Machine-learning estimates, not calculations

{"compound": "Pm-3n V3Sb(110) on I-42d CdSnAs2(110)", "method": "estimated r²SCAN+rVV10", "remark": "this method failed a lab check: work of separation", "work of separation [J/m²]": 3.43}
{"compound": "P63/mmc Nb2AlC(0001) on Pnma YScO3(110)", "method": "estimated r²SCAN+rVV10", "remark": "this method failed a lab check: work of separation", "work of separation [J/m²]": 2.1}
{"compound": "cubic AcH₂(110) on a hexagonal Pt₂Si₃(0001) substrate", "method": "estimated r²SCAN+rVV10", "work of separation [J/m²]": 1.75}
{"compound": "orthorhombic perovskite-structured YAlO₃(001)/Os(0001) interface", "method": "estimated r²SCAN+rVV10", "remark": "this method failed a lab check: a work of adhesion's change between two substrates", "work of separation [J/m²]": 1.69}
{"compound": "rhombohedral PdCoO₂(0001) on a D03 LaMg₃(100) substrate", "method": "estimated r²SCAN+rVV10", "work of separation [J/m²]": 4.9}
{"compound": "wolframite-structured MgWO₄(010)/Sb(0001) interface", "method": "estimated r²SCAN+rVV10", "remark": "this method failed a lab check: a work of adhesion's change between two substrates", "work of separation [J/m²]": 0.31}
{"compound": "trigonal IrGe₄(10-11) on a cubic NbRuSb(100) substrate", "method": "estimated r²SCAN+rVV10", "remark": "this method failed a lab check: work of separation", "work of separation [J/m²]": 2.29}
{"compound": "cubic TbHg(110) on a tetragonal TaMoN(001) substrate", "method": "estimated r²SCAN+rVV10", "work of separation [J/m²]": 2.04}
{"compound": "wurtzite-structured GaN(11−20)/In(101) interface", "method": "estimated r²SCAN+rVV10", "remark": "this method failed its lab check", "work of separation [J/m²]": 1.18}
{"compound": "TiO₂(101) [I4₁/amd] on a cuprite Cu₂O(110) substrate", "method": "estimated r²SCAN+rVV10", "work of separation [J/m²]": 1.12}
{"compound": "orthorhombic PbZrO₃(001) on a loellingite FeAs₂(101) substrate", "method": "estimated r²SCAN+rVV10", "work of separation [J/m²]": 1.19}
{"compound": "monoclinic ScNbO₄(010) on a scheelite CaWO₄(101) substrate", "method": "estimated r²SCAN+rVV10", "work of separation [J/m²]": 0.87}